Estimated by a model fitted to DFT

estimated HSE predicts that Sc at a substitutional site complexed with the H interstitial in diamond cubic Si (Fd-3m) has a complex binding energy (neutral pair from neutral constituents, positive = bound) of 1.98 eV.
estimated HSE predicts that O on the N site complexed with the Co interstitial in wurtzite GaN has a complex binding energy ((O_{N}-Co_{i})× from O_{N}• + Co_{i}• + 2 e⁻, positive = bound) of -0.07 eV.
estimated HSE gives As on the C site complexed with B on the Si site in 3C-CSi a complex binding energy ((As_{C}-B_{Si})× from As_{C}• + B_{Si}′, positive = bound) of 1.64 eV.
surrogate HSE gives As interstitial migration in AlLaO3 (R-3c) (rhombohedral, 3+ charge state) a migration barrier of 1.96 eV.
estimated HSE predicts that Ba on the Ga site complexed with the Cl interstitial in monoclinic Ga2O3 has a complex binding energy ((Ba_{Ga}-Cl_{i})•• from Ba_{Ga}• + Cl_{i}•, positive = bound) of 0.44 eV.
ML-HSE predicts that Be on Hf's site next to interstitial H in monoclinic HfO2 (P21/c) (remark: shallow levels aren't counted) has a (+1/−1) level relative to the valence band maximum of 1.12 eV.
surrogate HSE predicts that F on the O site complexed with the Mn interstitial in cubic O3Y2 (remark: shallow levels aren't counted) has a (+1/0) level's depth below the conduction band minimum of 1.01 eV.
estimated HSE predicts that Fe on the Zr site complexed with the Cu interstitial in ordered Hf0.5Zr0.5O2 (Pc) (an ordered alloy) has a complex binding energy (n-type limit, EF = Ec, positive = bound) of 0.24 eV.
ML-predicted HSE predicts that Te on the O site complexed with Zr on the Si site in α-quartz O2Si (P3_221) (remark: shallow levels aren't counted) has a (+2/+1) level's depth below the conduction band minimum of 6.19 eV.
estimated r²SCAN gives vacancy-mediated I diffusion on the O sublattice in In2O3 (Ia-3) (bixbyite, 3+ charge state) a migration barrier of 2.42 eV.
estimated HSE gives C on Ti's site next to interstitial Mn in rutile TiO2 (P42/mnm) a complex binding energy ((C_{Ti}-Mn_{i})× from C_{Ti}× + Mn_{i}×, positive = bound) of 1.29 eV.
ML-HSE gives Cd on Zn's site next to interstitial Co in zinc-blende ZnSe (F-43m) a complex binding energy ((Cd_{Zn}-Co_{i})× from Cd_{Zn}× + Co_{i}×, positive = bound) of 0.1 eV.
surrogate HSE gives N on P's site next to Sb on In's site in zinc-blende InP (F-43m) a complex binding energy (neutral pair from neutral constituents, positive = bound) of 0.47 eV.
ML-predicted HSE gives Mg on B's site next to Sr on B's site in h-BN (P63/mmc) a complex binding energy (EF = Ev + Eg/2, positive = bound) of 0.81 eV.
estimated HSE predicts that C on the Al site complexed with In on the Al site in wurtzite AlN (remark: shallow levels aren't counted) has a (−1/−3) level relative to the valence band maximum of 4.98 eV.
surrogate HSE gives Na on the Ga site complexed with the Li interstitial in GaInO4Zn (P2/m) (an ordered alloy) (remark: shallow levels aren't counted) a (0/−1) level relative to the valence band maximum of 0.64 eV.
ML-estimated HSE predicts that a vacancy of Al next to interstitial Cu in zinc-blende AlAs (F-43m) (remark: shallow levels aren't counted) has a (+1/0) level relative to the valence band maximum of 0.26 eV.
ML-predicted HSE gives Ga on the Sc site complexed with the Co interstitial in cubic O3Sc2 (Ia-3) a complex binding energy ((Ga_{Sc}-Co_{i})× from Ga_{Sc}× + Co_{i}×, positive = bound) of 0.53 eV.
ML-HSE gives Si on the As site complexed with the Fe interstitial in cubic AsB (F-43m) (remark: shallow levels aren't counted) a (0/−1) level relative to the valence band maximum of 1.59 eV.
estimated HSE predicts that W on the Ga site complexed with Zr on the Ga site in CuAu-I ordered In0.5Ga0.5As (an ordered alloy) has a complex binding energy (n-type limit, EF = Ec, positive = bound) of -0.15 eV.
surrogate HSE gives Lu on Ge's site next to Ti on Ge's site in alpha-quartz GeO2 (P3121) a complex binding energy (n-type limit, EF = Ec, positive = bound) of 0.1 eV.
surrogate HSE predicts that Ba on the Hf site complexed with Mn on the Si site in HfO4Si (I4_1/amd) (remark: shallow levels aren't counted) has a (−2/−3) level relative to the valence band maximum of 3.79 eV.
ML-predicted HSE gives Ga on the Al site complexed with the Li interstitial in α-Al2O3 (R-3c) (remark: shallow levels aren't counted) a (+1/−1) level relative to the valence band maximum of 6.64 eV.
estimated r²SCAN gives H migration by the interstitial mechanism in LiTaO3 (R3c) (rhombohedral, charge -1) a migration barrier of 0.76 eV.